- interface of Ga₀.₆₈₇₅In₀.₃₁₂₅As with Mg₀.₅₆₂₅Cd₀.₄₃₇₅Se, (001) orientation, at the in-plane lattice constant of InP: ML-HSE06 + spin-orbit coupling (remark: this method failed a lab check) barrier height for electrons going from the first layer to the second layer 0.5 eV
- gallium oxide (100) (β-gallia type)–rhodium(111) interface: ML-r2SCAN+rVV10 with HSE06 band edges n-SBH 0.8 eV
- Sr5Ti3Cu3Pd4 [C2/m]: ML-DFT (PBEsol) incompressibility 49 GPa
- YMgZnIn [#216], (331)-oriented surface: ML-RPBE energy of oxygen adsorption with the revised Perdew–Burke–Ernzerhof (RPBE) functional -2.1 eV
- β-YF3-type yttrium fluoride (111)–lead(111) interface: ML-r2SCAN+rVV10 (remark: this method failed a lab check) interfacial cleavage energy 0.3 J m-2
- NiGeO3 [R-3], (0001) surface: ML-DFT (r2SCAN) ionization potential (IP) 5.4 eV
- Ba₄SrY₂As₂S₁₁ [#2], missing S atom (v_{S}): ML-r2SCAN+rVV10 with HSE06 band edges (remark: further charges may be stable) (-/0) acceptor level above the valence band 2.3 eV
- La₂NiScO₆ [#14]: ML-r2SCAN+U and HSE06 εs 24
- C18H10F4 [P-62c]: ML-r2SCAN+rVV10 E_f -0.2 eV/atom
- amorphous Y86Al14 oxide: ML-r2SCAN+rVV10 (remark: a learned potential made the glass) Young modulus 114 GPa
- Rb₃Sc₁₂Mn₄Tl₉S₃₂ [#14]: ML-DFT (r2SCAN) mh* 4 m_e
- LiLa₄CuO₈ [#65], (111)-oriented surface, from the bulk band edges: ML-hybrid DFT (HSE06) ionization potential (IP) 6.2 eV
- amorphous germanium potassium oxide (Ge₀.₉₂K₀.₀₈O₁.₈₈): ML-r2SCAN with HSE06's shift (remark: a learned potential made the glass; this method failed a lab check) estimated Tauc gap energy ET 4.6 eV
- Sr₇Mo₄O₁₉ [#12], Fe dopant on a Mo site (Fe_{Mo}): an ML model of the study of a defect (r2SCAN, against HSE06's band edges) (remark: further charges may be stable) formation energy of the defect with the Fermi level at mid-gap, under growth conditions that favour it 1.8 eV
- tantalum carbide (100) contact to 1L molybdenum ditelluride: ML-r2SCAN+rVV10 Wad (unrelaxed) 0.8 J m-2
- monolayer PtTe2 on Au(100): ML-r2SCAN+rVV10 Wad (unrelaxed) 1.1 J m-2
- Zn₄Ga₃Al₄ [#89]: ML-DFT (r2SCAN) shear elastic modulus 19 GPa
- Bi₃Ru gate on amorphous hafnium oxide: ML-DFT (r2SCAN) (remark: a learned potential made the glass; this method failed a lab check) effective metal work function 4.3 eV
- Al0.75Ga0.25P0.625Sb0.375/In0.125Ga0.875As on InP(001): ML-HSE06 + spin-orbit coupling (remark: this method failed a lab check) barrier height for electrons going from the first layer to the second layer -0.5 eV
- interface of In₀.₄₃₇₅Al₀.₅₆₂₅As₀.₈₁₂₅P₀.₁₈₇₅ with In₀.₁₈₇₅Al₀.₈₁₂₅As₀.₈₁₂₅P₀.₁₈₇₅, (001) orientation, at the in-plane lattice constant of InP: ML-HSE06 + spin-orbit coupling (remark: this method failed a lab check) barrier height for electrons going from the first layer to the second layer 0.0 eV
- MgPd3Al2 [P4/mmm], (001) surface: ML-DFT (r2SCAN) energy of sulfur adsorption with the regularized-restored SCAN (r²SCAN) functional -2.0 eV
- Mg₃Zr₃Al₂Sn₄Ir₁₂ [#156]: ML-DFT (r2SCAN) E_f -0.7 eV/atom
- YMg₃Mn₈ [#160]: ML-DFT (r2SCAN) plasma frequency ωp 1.8 eV
- Mg₃Ra₂Sn₂N₆ [#15], (11-1)-oriented surface: ML-DFT (r2SCAN) ionization potential (IP) 2.9 eV